These calculated values have been blurred a little, so none is exact.

Within approximate DFT (r2SCAN), the diffusion barrier in the (0 0 1) plane (upper limit) for H migration by the interstitial mechanism in Al2O3 (C2/m, θ-phase, charge -1) comes to 1.80 eV.
The predicted E_bind for EF at the CBM (positive = bound) for the vacancy–niobium complex (Va(Hf)–Nb(Hf)) in monoclinic hafnium(IV) oxide (remark: Nb_Hf–v_Hf(-4) may not be converged; Nb_Hf–v_Hf can rearrange into a lower defect; v_Hf(-4) may not be converged), using approximate hybrid DFT (HSE06), is -0.68 eV.
Using approximate hybrid DFT (HSE06), we find that the metastable (4+/5+) level's depth below the conduction band minimum for the lithium–carbon complex (Liᵢ–C(O)) in m-hafnium(IV) oxide (remark: C_O–Li_i(+5) may not be converged) is about 2.82 eV.
For the hydrogen–aluminum complex (Hᵢ–Al(Si)) in low quartz (silicon(IV) oxide) (remark: Al_Si–H_i(-2) is lower with its parts further apart), approximate hybrid DFT (HSE06) gives the E_bind for EF at the CBM (positive = bound) as about -0.92 eV.
Approximate hybrid DFT (HSE06) predicts the highest saddle-point energy for solute jumps for C migration by the vacancy mechanism in Ge (Fd-3m, diamond-cubic, on Ge's site, paired with a vacancy of Ge, charge 0) (remark: The final single points moved r2SCAN's barrier by -0.16 eV, so it depends on the k-points, or on which electronic state a run finds; At the lowest form or the saddle a carrier is only weakly bound, and spreads over much of the supercell) to be about 2.2 eV.
For B migration by the vacancy mechanism in SiC (F-43m, 3C, on C's site, paired with a vacancy of C, charge +1), the approximate hybrid DFT (HSE06) ΔEm for 3D migration is 5.87 eV.
